Surrogate-model predictions

According to ML-predicted HSE06 hybrid DFT, C on O's site next to I on O's site in monoclinic HfO2 [P21/c] has an E_b (positive if bound) for C_O′′ + I_O^• ⇌ (C_O–I_O)′ of 1.1 eV.